| compound | symmetry | system | theory | remark | result |
|---|---|---|---|---|---|
| β-Al0.25In0.25Ga1.5O3/β-Al1.25Ga0.75O3 on β-Al0.75In0.25GaO3(001) | - | - | an ML model of a dielectric-dependent hybrid + spin-orbit coupling | this method failed a lab check | CBO (β-Al₁.₂₅Ga₀.₇₅O₃ − β-Al₀.₂₅In₀.₂₅Ga₁.₅O₃) 1.09 eV |
| Mg11Pt4In9 | P-6m2 | - | ML-DFT (r2SCAN) | - | ħω_p 4.96 eV |
| BiCr3(BO3)4 | Cc | - | ML-r2SCAN+U and HSE06 | - | static dielectric constant ε_0 12.0 |
| amorphous SiO₂/HfO₂ gate stack with 75% Ta–25% Ac oxide dipole layer | - | - | ML-DFT (r2SCAN) | a learned potential made the glass; this method failed a lab check; the HfO2 is largely crystalline | threshold voltage shift -0.271 V |
| Re(0001) bonded to polar orthorhombic hafnia-type HfO₂(210) | - | - | ML-r2SCAN+rVV10 with HSE06 band edges | - | n-type barrier height 2.53 eV |
| interface of β-Ga₁.₅In₀.₅O₃ with β-Ga₂O₃, (010) orientation, at the in-plane lattice constant of β-Al₁.₅In₀.₅O₃ | - | - | an ML model of a dielectric-dependent hybrid + spin-orbit coupling | this method failed a lab check | VBO (β-In₀.₅Ga₁.₅O₃ − β-Ga₂O₃) 0.06 eV |
| PtO₂(110)/Sb₂S₃(100) interface | - | - | ML-r2SCAN+rVV10 with HSE06 band edges | - | VBO (PtO₂ − Sb₂S₃) -0.65 eV |
| YFe3Ag4 | P4/mmm | - | ML-DFT (r2SCAN) | - | formation energy 0.10 eV atom⁻¹ |
| amorphous As50Zn22Zr19Al9 oxide | - | - | ML-r2SCAN+rVV10 | a learned potential made the glass | mass density 4.60 g cm⁻³ |
| Zr5Fe4SiPIr2 | P6/m | - | ML-DFT (r2SCAN) | - | modulus of elasticity in shear 82 GPa |
| ReSi/AlN(0001) contact | - | - | ML-DFT (r2SCAN) | - | interfacial energy σ 2.33 J/m^2 |
| 1L-MoSSe (Se side down) on a Cd(10-10) electrode | - | - | ML-r2SCAN+rVV10 | - | rigid work of separation 0.43 J/m^2 |
| Zr(0001) bonded to quartz-type GeO₂(0001) | - | - | ML-r2SCAN+rVV10 with HSE06 band edges | - | n-type barrier height 0.85 eV |
| ScPtSb(110) contacted by LaTe(100), coincidence cell 2 | - | - | ML-r2SCAN+rVV10 with HSE06 band edges | this method failed a lab check | n-type barrier height 0.81 eV |
| Ag2MgSiTe4 | I-42m | Nb on Mg's site | ML-r2SCAN+rVV10 with HSE06 band edges | further charges may be stable | (0/-) charge transition level above the VBM 1.44 eV |
| Ba-doped Ru at 650 K | - | - | ML-DFT (r2SCAN) | - | Gibbs free energy of grain boundary segregation -1.91 eV |